1. boron silicon lithium oxide glass (Si/(B+Si+Li) = 0.32, Li/(B+Si+Li) = 0.24): ML-r²SCAN with HSE06's shift (remark: a learned potential made the glass; this method failed a lab check) predicted E<sub>g</sub> (Tauc) 7.40 eV
2. amorphous Sn77Ga23 oxide: ML-r²SCAN with HSE06's shift (remark: a learned potential made the glass; this method failed a lab check) predicted E<sub>g</sub> (Tauc) 2.29 eV
3. Ge–P–Se glass (35 at.% Ge, 20 at.% P and 45 at.% Se): ML-r²SCAN with HSE06's shift (remark: a learned potential made the glass; this method failed a lab check) predicted E<sub>g</sub> (Tauc) 1.07 eV
4. Ge–Te glass (9 at.% Ge and 91 at.% Te): ML-r²SCAN with HSE06's shift (remark: a learned potential made the glass; this method failed a lab check) predicted E<sub>g</sub> (Tauc) 0.51 eV